Calculated results with some random noise added

approximate hybrid DFT (HSE06) predicts that C on O's site next to Nb on Hf's site in monoclinic HfO2 (space group P21/c) has a binding energy of the complex (C_O²⁻ + Nb_Hf¹⁻ → (C_O–Nb_Hf)³⁻, energy released on pairing) of -0.79 eV.
approximate DFT (r2SCAN) predicts that Ti hopping between interstitial positions in rutile tin dioxide (charge state +4) (remark: The lowest form's or the saddle's largest moves, in the smaller cell and then in HSE06, add up to over 0.8 Å, so HSE06's value is less sure) has an Em along [0 0 1] of 0.19 eV.
approximate DFT (r2SCAN) predicts that Au hopping between interstitial positions in zinc-blende gallium phosphide (charge state +1) has a migration barrier for 3D diffusion of 0.43 eV.
approximate DFT (r2SCAN) gives Ge hopping between interstitial positions in zircon-type ZrSiO₄ (charge state 0) an Em along [0 0 1] of 0.51 eV.
approximate hybrid DFT (HSE06) predicts that the Liᵢ–Ca_Ga pair in alpha-gallium nitride has a binding energy of the complex (neutral defects, energy released on pairing) of 3.2 eV.
approximate hybrid DFT (HSE06) predicts that the O_C–N_C pair in diamond (carbon) has a binding energy of the complex (neutral defects, energy released on pairing) of 4.09 eV.
approximate hybrid DFT (HSE06) predicts that the B_Si–B_Si pair in α-quartz silica (space group #154) (remark: the host may rearrange around B_Si–B_Si(0)) has a (0/1−) level relative to the valence band maximum of 2.97 eV.
approximate hybrid DFT (HSE06) predicts that the Va_Mo–Se_S pair in molybdenite (molybdenum disulfide) (space group #194) (remark: Se_S–v_Mo(-3) may not be converged) has a (2−/3−) level relative to the valence band maximum of 1.74 eV.